Predictions of a model fitted to DFT for real and hypothetical materials (not calculations):

We ran ML-hybrid DFT (HSE06) on a substitutional zirconium impurity at the erbium site in fergusonite erbium tantalate in C2/c (remark: further charges may be stable; 4f levels left out) and found that its (0/+) defect level above the top of the valence band is 4.93 eV.
We ran ML-DFT (r2SCAN) on In3Ba2(011) surface in Cmce and found that its work function is 2.59 eV.
When a-Si0.58Y0.19Al0.14B0.09O0.716N0.716 is calculated with ML-r2SCAN with HSE06's shift (remark: a learned potential made the glass; this method failed a lab check), the estimated Tauc optical gap is 4.67 eV.
We ran ML-r2SCAN+rVV10 with HSE06 band edges on a SrPd2(111) [Fd-3m] contact to NaYS2(0001) [R-3m], coincidence cell 2 (remark: this method failed a lab check) and found that its electron Schottky barrier is 0.09 eV.
We ran ML-r2SCAN+U on TlAc4S5 in I4/m and found that its shear modulus is 30.2 GPa.
When a substitutional rhodium impurity at the zirconium site in ordered Hf0.25Zr0.75O2 in I-42m (in the growth regime where the defect forms most readily) is calculated with ML-r2SCAN with HSE06 band edges (remark: further charges may be stable), the formation energy with the Fermi level at midgap is 0.83 eV.
We ran ML-HSE06 + SOC on the junction between In0.3125Ga0.6875As and InP (substrate: InP(110)) (remark: this method failed a lab check) and found that its CBM of InP relative to In0.3125Ga0.6875As is 0.35 eV.
We ran ML-r2SCAN with HSE06's shift on amorphous Si28Ge19S51Al2 (remark: a learned potential made the glass; this method failed a lab check) and found that its estimated Tauc optical gap is 1.71 eV.
We ran ML-DFT (r2SCAN) on SnCdCa in C2/m and found that its electron-phonon resistivity at 300 K is 52 micro-ohm cm.
We ran ML-r2SCAN+rVV10 on ordered CaZn0.5Hg0.5Te2 in P-4m2 (T/K = 300) and found that its κL (isotopically pure) is 0.89 W/(m·K).
We ran ML-DFT (r2SCAN) on holmium niobate (HoNbO4) in I41/amd and found that its electronic dielectric permittivity εel (r2SCAN meta-GGA) is 3.85.
We ran ML-DFT (r2SCAN) on the neutral zirconium vacancy in NiCo2Zr in P63mc (μ_Zr at the Zr-rich limit) and found that its formation energy is 3.41 eV.
When Zr44Hf34Ti22 amorphous alloy is calculated with ML-DFT (r2SCAN) (remark: a learned potential made the glass), the formation energy is 0.14 eV atom⁻¹.
When Mg migration by the vacancy mechanism in Mg2AlGa3O8 in Pnma (charge: 2, path: the easiest) is calculated with ML-HSE06 on a learned potential's paths, the migration energy ΔEm is 0.92 eV.
When Ba3SeO6 in P21/c is calculated with ML-r2SCAN+U (remark: without LO-TO splitting), the highest Γ-point phonon frequency is 697 cm-1.
When Be3Mo2B2 in C2/m is calculated with ML-DFT (r2SCAN), the formation energy per atom is -0.30 eV atom⁻¹.
When In0.125Ga0.875Sb/AlSb on InP(001) is calculated with ML-HSE06 + SOC (remark: this method failed a lab check), the VBM of In0.125Ga0.875Sb relative to AlSb is 0.52 eV.
We ran ML-DFT (r2SCAN) on a neutral Pt vacancy in Pt4Ga3Si in Im-3m (Pt-rich) and found that its formation energy is 0.24 eV.
When interstitial oxygen in Tl2TeSeO8 in Cmce is calculated with ML-DD-RSH-CAM (remark: further charges may be stable), the (0/+) defect level above the top of the valence band is 2.17 eV.
We ran ML-DFT (r2SCAN) on a neutral Ca vacancy in Ca2Ti5O12 in P-1 (Ca-rich) and found that its formation energy is 10.24 eV.
We ran ML-HSE06 + SOC on the junction between ZnS0.4375Te0.5625 and In0.4375Al0.4375Ga0.125As0.8125Sb0.1875 (substrate: GaAs(001)) (remark: this method failed a lab check) and found that its VBM of ZnS0.4375Te0.5625 relative to In0.4375Al0.4375Ga0.125As0.8125Sb0.1875 is -0.51 eV.
When MgPH in C2 is calculated with ML-DFT (r2SCAN), the static k value is 8.0.
We ran ML-DFT (r2SCAN) on RhGe5 in C2/m and found that its shear modulus is 46.5 GPa.
We ran ML-DFT (r2SCAN) on Cr3TlTe3 in P63/m and found that its estimated band gap is 0.52 eV.
When W2TaKTe3(100) surface in P21/m is calculated with ML-r2SCAN+rVV10, the work function is 3.25 eV.
We ran ML-r2SCAN+rVV10 on the LiBr(100) [Fm-3m]/Ta2C(0001) [P-3m1] interface (remark: this method failed a lab check) and found that its work of separation is 1.03 J m-2.
When InAuO2F2 in P2/m is calculated with ML-hybrid DFT (HSE06), the estimated band gap is 3.02 eV.
When 1L WSe2 contacted by Hf(10-10) is calculated with ML-r2SCAN+rVV10 with HSE06 band edges (remark: this method failed a lab check), the electron Schottky barrier is 0.76 eV.
When V2TiLi2O6 in C2/m is calculated with ML-r2SCAN+U, the shear modulus is 68 GPa.
When NbBa2O3N in Cmcm is calculated with ML-DFT (r2SCAN), the bulk modulus B is 111 GPa.
We ran ML-HSE06, on the structure from r2SCAN+U on Ti3MnLi2O8 in P31c and found that its high-frequency dielectric constant is 4.43.
We ran ML-r2SCAN with HSE06 band edges on a substitutional rubidium impurity at the radium site in ordered RaSn3.5Ge3.5P12 in R-3 (in the growth regime where the defect forms most readily) (remark: further charges may be stable) and found that its formation energy with the Fermi level at midgap is 0.35 eV.